Values estimated by a neural network for materials that may not exist (not simulated directly)

Formula & Space group & System & Method & Remark & Result \\
\hline
Lu2Ti5N8 & P-3m1 & - & ML-r2SCAN & - & shear modulus 156 GPa \\
MoTiN$_{2}$ & P6$_{3}$/mmc, No. 194 & neutral N vacancy (V$_{N}$), N-rich & ML-r2SCAN & - & formation energy 0.60 eV \\
Cu$_{3}$SbS$_{4}$ & I$\bar{4}$2m, No. 121 & (102) surface & ML-RPBE & - & work function 5.19 eV \\
GdSi$_{2}$/CdZnTe$_{2}$(110) & - & - & ML-r2SCAN & - & interface energy -0.32 J/m² \\
CrO$_{2}$ (chromium(IV) oxide) & P$\bar{3}$m1, No. 164 & - & ML-r2SCAN+U & - & bulk modulus 90 GPa \\
interface between Zr$_{0.8}$Si$_{0.2}$O$_{2}$ and AlGaAs$_{2}$ & - & - & ML-r2SCAN with hybrid band edges & a learned potential made the glass; this method failed a lab check & electron barrier 1.04 eV \\
NiOs & P4/mmm, No. 123 & (113) surface & ML-r2SCAN & - & work function 4.98 eV \\
In$_{3}$SbSc$_{2}$S$_{6}$ & C2/m, No. 12 & - & ML-HSE06 & - & estimated band gap 0.68 eV \\
MgLi$_{2}$Si & P$\bar{4}$3m, No. 215 & Al on the Si site (Al$_{Si}$), in the growth that favours it most & ML-r2SCAN with HSE06 band edges & further charges may be stable & formation energy with Fermi level in mid gap 0.45 eV \\
interface between La$_{0.9}$Ca$_{0.1}$O$_{1.45}$ and ML MoS$_{2}$ & - & - & ML-r2SCAN with hybrid band edges & a learned potential made the glass; this method failed a lab check & electron barrier 3.71 eV \\
crystalline Hf$_{3}$V/Al$_{2}$O$_{3}$ & - & - & ML-r2SCAN & a learned potential made the glass & unrelaxed work of separation 4.21 J/m² \\
CuNi & Pm$\bar{3}$m, No. 221 & (110) surface & an ML model of the study of adsorption in HSE06+D4 (starting from r2SCAN+rVV10's structures) & - & adsorption energy of CO by HSE06+D4 -2.23 eV \\
YCsSi$_{2}$O$_{6}$ & P1, No. 1 & - & ML-HSE06 & - & estimated band gap 6.27 eV \\
In$_{3}$Mg$_{3}$Sr$_{3}$Na$_{2}$KSe$_{12}$ & P2/m, No. 10 & - & ML-HSE06 & - & estimated band gap 1.85 eV \\
Cu$_{2}$WS$_{4}$ (copper tungsten sulfide) & I$\bar{4}$2m, No. 121 & F on the S site (F$_{S}$) & ML-r2SCAN+rVV10 with HSE06 band edges & further charges may be stable & transition level above valence band (0/-1) 2.27 eV \\
Au$_{3}$Cu & I4/mmm, No. 139 & - & ML-r2SCAN & - & bulk modulus 155 GPa \\